To the reader: each result here is what a machine-learned model estimates the named functional would give, not a calculation or measurement. Some random noise has been added.

For the dopant-decorated vacancy BeCV in Ge, the full dissociation energy (cost of separating the cluster into a vacancy and individual dopants, all neutral) expected from ML-HSE06 is about 1.12 eV.
Next is an interstitial H atom at the interface of Ge(001) with an overlayer of Mo (bcc) (remark: an idealized interface), where ML-r2SCAN puts the bulk-to-interface segregation energy at about -1.3 eV.
Evaluating the energy of segregation (dopant at the optimal interface site minus dopant in the semiconductor) for a substitutional Al atom at the interface of Ta (bcc) on SiGe(110) (remark: an idealized interface) with ML-r2SCAN gives about -1.1 eV.
Note that the ML-r2SCAN work of separation (relaxed, with the impurity staying on whichever surface gives the lower energy) for the Ag(111)/Ti5Si3(10-10) (Mn5Si3 structure) interface with 2.6e14 S atoms per square centimetre (remark: not checked against measurements) is 1.10 J/m2.
Evaluating the neutral-pair binding energy for an interstitial Cl atom adjacent to substitutional vanadium in silicon with ML-HSE06 gives 1.79 eV.
Within the ML-r2SCAN approximation, the work of separation after relaxation for the Ag(111)-on-PtCoO2(01-12) (delafossite structure) interface carrying F at 5.8 atoms per nm² (remark: not checked against measurements) takes the value 1.2 J/m².
If ML-r2SCAN is used for an interface holding Cl at a coverage of 1.06 ML between Au(111) and Sr-ended SrHfO3(101) (orthorhombic perovskite structure) (remark: not checked against measurements), the resulting work of separation (relaxed, with the impurity staying on whichever surface gives the lower energy) is 0.8 J/m².
The ML-r2SCAN result for the relaxed interfacial work of separation of a film of Pt3Sn(111) on Pd-ended delafossite-type PdCoO2(0001) with 6.7 atoms/nm² of C at the interface (remark: not checked against measurements) is 2.9 J/m2.
Our ML-r2SCAN+rVV10 estimate of the relaxed work of separation (cost per unit area of detaching the film, with the impurity on the more favourable face) for Be(0001) bonded to MgF2(101) (rutile structure) with 7.9 atoms/nm² of F in between (remark: this method failed a lab check: a work of adhesion's change between two substrates) is 0.5 J/m².
For As on a host lattice site located at the Si(001)/AuCu boundary (remark: an idealized interface), the segregation energy per atom (most stable interface position minus a position inside the semiconductor) expected from ML-r2SCAN is -0.8 eV.
For reference, the ML-HSE06 neutral-interstitial binding energy for the complex formed when W at an interstitial site joins a monovacancy with one Be substituted in its first shell in Si is about 3.7 eV.
Within ML-HSE06, the neutral binding energy (referenced to the two isolated neutral defects, positive if pairing is favoured) for the nearest-neighbour pair of Zr occupying one Y site and Be occupying one Y site in bixbyite Y2O3 comes to 4.4 eV.
